Within ML-HSE06 + SOC, the interface of GaSb with InGaAs (In content 43.75%), strained to GaP (001) (remark: this method failed a lab check) is found to have an electron barrier from the first layer into the second of -0.1 eV.
Within ML-r²SCAN, the Cu3GaO6(0001) surface (R-3) is found to have a surface energy of 0.8 J/m².
Within ML-HSE06 + SOC, the interface of InAsSb (Sb content 12.5%) with MgTe, strained to Zn0.125Cd0.875Se (001) (remark: this method failed a lab check) is found to have an electron barrier from the first layer into the second of 1.7 eV.
Within ML-r²SCAN, the GeAuSi(100) surface (P2_1/c) is found to have a work function of 4.8 eV.
Within ML-r2SCAN, from the Fermi surface, Sc28Si24Sn4Se7O (I4/mmm) is found to have a mean plasma frequency of 2.3 eV.
Nb6Mo5Cu (Immm) was studied in ML-r²SCAN, where its plasma frequency equals 4.5 eV.
Within ML-r²SCAN, In at infinite dilution in Ir (Fm-3m) is found to have a heat of solution from its element of 0.5 eV.
CaFe3O(AsO4)3 (P2_1/m) was studied in ML-r2SCAN+U and HSE06, where its static dielectric constant equals 11.
Within ML-r²SCAN, amorphous Ge41Al27Si17Zn15 oxide (remark: a learned potential made the glass) is found to have a static dielectric constant of 7.4.
RbGdHgO3 (Cmcm) was studied in ML-r2SCAN+rVV10, where its predicted band gap equals 2.4 eV.
Within ML-r2SCAN+rVV10, Ca7La4Te7As4 (F-43m) (remark: without LO-TO splitting) is found to have a highest zone-center phonon frequency of 212 cm⁻¹.
a-Mg₃₀.₄Si₁₀.₆Ca₅.₁O₄₈.₆N₅.₄ was studied in ML-r2SCAN+rVV10 (remark: a learned potential made the glass), where its formation energy equals -2.8 eV/atom.